Estimated by a model fitted to DFT

{"formula": "RbYS2(11-20) covered by BiSe2(10-1)", "xc": "surrogate r2SCAN+rVV10", "ideal work of separation [J/m²]": 0.73}
{"formula": "Cu(110) covered by V8N(110)", "xc": "surrogate r2SCAN+rVV10", "ideal work of separation [J/m²]": 3.87}
{"formula": "MgAu(100) covered by Nb3S4(11-20)", "xc": "surrogate r2SCAN+rVV10", "ideal work of separation [J/m²]": 1.37}
{"formula": "CuGaS2(110) covered by CdP2(110)", "xc": "surrogate r2SCAN+rVV10", "ideal work of separation [J/m²]": 0.69}
{"formula": "cubic CdS(100) covered by SrHCl(001)", "xc": "surrogate r2SCAN+rVV10", "ideal work of separation [J/m²]": 0.59}
{"formula": "Cu15Si4(100) covered by Ba2Nb5O9(001)", "xc": "surrogate r2SCAN+rVV10", "ideal work of separation [J/m²]": 1.28}
{"formula": "As2Te3(201) covered by WC(10-10)", "xc": "surrogate r2SCAN+rVV10", "remark": "this method failed a lab check: work of separation", "ideal work of separation [J/m²]": 0.73}
{"formula": "Pm-3m ScPd3(100) on I4/mmm TaNi2(112)", "xc": "surrogate r2SCAN+rVV10", "ideal work of separation [J/m²]": 4.09}
{"formula": "ZnO2H2(010) covered by Nb(111)", "xc": "surrogate r2SCAN+rVV10", "remark": "this method failed a lab check: work of separation", "ideal work of separation [J/m²]": 2.55}
{"formula": "TaN(10-11) [P-62m] covered by NbP(001)", "xc": "surrogate r2SCAN+rVV10", "ideal work of separation [J/m²]": 3.76}
{"formula": "BaAu2O4(110) covered by BeF2(10-10)", "xc": "surrogate r2SCAN+rVV10", "ideal work of separation [J/m²]": 1.11}
{"formula": "AlB2-type YSi2(10-11) covered by Fe(110)", "xc": "surrogate r2SCAN+rVV10", "ideal work of separation [J/m²]": 3.42}
{"formula": "P6222 TaGe2(10-10) on Cmcm CrB(021)", "xc": "surrogate r2SCAN+rVV10", "ideal work of separation [J/m²]": 4.13}
{"formula": "SrCaSi(100) covered by Al(111)", "xc": "surrogate r2SCAN+rVV10", "remark": "this method failed a lab check: work of separation", "ideal work of separation [J/m²]": 1.09}
{"formula": "Ni(001) on a Ti-terminated 211 MAX-type Ti2AlN(0001) substrate", "xc": "surrogate r2SCAN+rVV10", "remark": "this method has passed no lab check, and failed one on pairs that react", "ideal work of separation [J/m²]": 5.88}
{"formula": "bcc W(100) covered by FeCo(110)", "xc": "surrogate r2SCAN+rVV10", "ideal work of separation [J/m²]": 5.13}